Se0.46Sb0.27Ge0.16Sn0.11 glass
functional: ML-r²SCAN with HSE06's shift
remark: a learned potential made the glass; this method failed a lab check
estimated Tauc gap energy E_T: 0.67 eV

amorphous Ba43B41Si16 oxynitride with 45% N
functional: ML-r²SCAN with HSE06's shift
remark: a learned potential made the glass; this method failed a lab check
estimated Tauc gap energy E_T: 3.93 eV

amorphous Hf52Ti19Pd17Si12 oxide
functional: ML-r²SCAN with HSE06's shift
remark: a learned potential made the glass; this method failed a lab check
estimated Tauc gap energy E_T: 3.99 eV

Si0.41Al0.34Hf0.25O1.83 glass
functional: ML-r²SCAN with HSE06's shift
remark: a learned potential made the glass; this method failed a lab check
estimated Tauc gap energy E_T: 6.11 eV